Estimates, from a fitted model

# ML-estimated mean atomic volume [Å³]; ML-estimated Debye temperature [K]; ML-estimated bulk modulus [GPa]
RuSb2Tm6: 26, 212, 70
H5Br6NO4 [P21/c]: 18.0, 157, 11.2
B2Mn3: 9.1, 705, 216
Au4GeP10: 18.7, 325, 98
CoF7NiSr: 13.0, 351, 62
Re2S24Sr8W3: 24, 221, 37.8
Al2Ta: 16.0, 417, 152
Br2C4KO24Ta2Zn2 [No. 12]: 15.9, 269, 29.7
AuCdMg3PPr: 22, 271, 65
GeO4Pr2Te [No. 14]: 17.1, 317, 97
Er5(SiAs)2: 23, 287, 82
CuH3O5P [No. 2]: 9.5, 424, 41.7
Al2Co2Hf2S: 15.2, 361, 160
Cl3Li9O5W: 12.2, 440, 53
Ba2Nd0.15Mn0.85MoO6: 13.9, 394, 129
C3P6O8: 16.4, 260, 10.9
Br5H10N2OSc: 15.2, 206, 14.5
Fe3O5Rb: 13.7, 405, 99
BNaO6Si2 [No. 19]: 11.1, 645, 77
Al16CdOs2Mo2: 15.8, 421, 127
Cr2Ge2La: 19.0, 283, 86
BiCuF7Rb2: 16.8, 249, 42.2
Ru2Sn2Sr [No. 139]: 22, 236, 84
Tc2Tm: 17.9, 248, 183